Surrogate-model predictions

compound, space group, system, functional, migration barrier [eV]
SiGe, F-43m, "La migration by the interstitial mechanism, ordered zinc-blende, charge +3", ML-estimated HSE06, 1.56
zircon-type ZrSiO4, I41/amd, "La hopping between interstitial positions, q=+3", estimated r2SCAN, 1.31
polar orthorhombic hafnium oxide, Pca21, "Cu hopping between interstitial positions, q=-1", ML-estimated HSE06, 1.21
rock-salt magnesium oxide, Fm-3m, "Ag hopping between interstitial positions, q=0", ML-estimated r2SCAN, 0.38
fluorite-type calcium fluoride, Fm-3m, "diffusion of the S_F-Va_F complex, q=0", ML-estimated r2SCAN, 1.85
zinc-blende aluminum arsenide, F-43m, "Sn hopping between interstitial positions, q=0", estimated r2SCAN, 1.08
zinc-blende ZnS, F-43m, "As hopping between interstitial positions, q=+1", ML-r2SCAN, 0.68
zinc-blende indium phosphide, F-43m, "diffusion of the W_In-Va_In complex, q=0", estimated HSE06, 2.34